Properties predicted by machine learning for known or invented materials

Q: What does ML-r2SCAN+U give for FeMg2Nb2O8 in #14?
A: The mean atomic volume is 11.3 Å3/atom.

Q: What does ML-r2SCAN give for CuF2Mg2O2 in #139?
A: The mean atomic volume is 10.12 Å3/atom.

Q: What does ML-r2SCAN give for Al8In12Ta3Ti9Zn4 in #1?
A: The mean atomic volume is 18.3 Å3/atom.

Q: What does ML-r2SCAN+rVV10 give for Ba2BiRhSeZn in #62?
A: The mean atomic volume is 29.6 Å3/atom.

Q: What does ML-r2SCAN give for BeMgMo2N3 in #164?
A: The mean atomic volume is 9.50 Å3/atom.

Q: What does ML-r2SCAN+U give for Cr3GeO6 in #193?
A: The mean atomic volume is 10.4 Å3/atom.

Q: What does ML-r2SCAN give for Hg2InNaSe4 in #31?
A: The mean atomic volume is 30.2 Å3/atom.

Task: estimate the ML-r2SCAN result for MoP2 in Cmc21.
Answer: mean atomic volume 14.9 Å3/atom

Q: What does ML-r2SCAN give for Cu6SnTe2 in #107?
A: The mean atomic volume is 17.7 Å3/atom.

Task: estimate the ML-r2SCAN result for MgC in P4/mmm.
Answer: mean atomic volume 13.1 Å3/atom

Task: estimate the ML-r2SCAN result for Eu2O5SrZn in #62.
Answer: mean atomic volume 14.0 Å3/atom

Q: What does ML-r2SCAN give for Ca2NiAl3Ge4 in P-4m2?
A: The mean atomic volume is 19.4 Å3/atom.

Q: What does ML-HSE06 give for AlBiCr3O12 in #148?
A: The mean atomic volume is 15.9 Å3/atom.

Q: What does ML-r2SCAN give for YTa3Si2 in P6/mmm?
A: The mean atomic volume is 18.4 Å3/atom.

Task: estimate the ML-r2SCAN+rVV10 result for ordered In2Si0.25Ge0.75Te3Se in #23.
Answer: mean atomic volume 33.8 Å3/atom

Q: What does ML-r2SCAN+rVV10 give for Br12Cs4CuSc2 in #12?
A: The mean atomic volume is 33.3 Å3/atom.